Estimates, from a fitted model

Columns: ML-estimated band gap [eV]; ML-estimated average volume per atom [Å³]; ML-estimated T_m [K]; ML-estimated thermal conductivity k [W/(m K)]; ML-estimated incompressibility [gigapascals]
Yb2MnCuO6, 1.51 10.7 1800 2.91 167
MgPrCuSe3 (space group Pnma), 1.84 23 1400 1.05 56
Cu1.22Zn0.7O0.9N0.18, 1.83 12.2 1400 1.86 116
Al0.7In0.3N, 3.69 11.7 2200 19.8 178
Pr3Ta0.3Nb0.7O7, 3.69 14.6 2200 0.92 121
LaZn3Sb3, 0.07 26 1200 1.94 54
TlSb2Te4Br, 0.66 33 720 0.489 27.3
Li2CdSn3S8, 2.00 21 1100 1.46 54
MgYSi4As7, 1.24 22 1300 2.69 65
Te1.9W0.1P2O9, 3.24 13.5 1000 2.81 51
FeCl1.92I0.08, 3.82 23 910 2.04 24.8
Mo2Dy2Te2O11, 2.77 14.6 1300 1.56 71
Cu0.01Na0.99BO2, 4.80 11.1 1200 2.44 47.0
CsTb9Y4Cd4S24, 2.27 24 1700 1.34 67
Ba2Ta4(TeO6)3, 3.91 15.0 1600 1.51 76
TlSbCuS3, 1.31 24 750 0.63 30.3
TlBi0.4Sc0.6Se2 (space group R-3m), 0.69 27 1200 0.66 44.6
MnZn(CN2)2, 3.61 12.5 1200 4.36 84
Ca0.31Mg0.69Ga2O4, 5.03 11.5 1800 5.5 134
VLa(SO4)2, 2.91 12.9 1100 2.11 55
Ag2CdSiTeSe3, 1.74 26 1100 0.347 47.0
Ba2Cd3Ge2In2Se12, 2.22 28 1200 0.57 34.8
O0.1N0.9 (space group R-3m), 4.34 14.3 200 2.13 8.0
K3Nb2Sb0.6As0.4Se11 (space group Cc), 1.48 28 910 0.64 19.1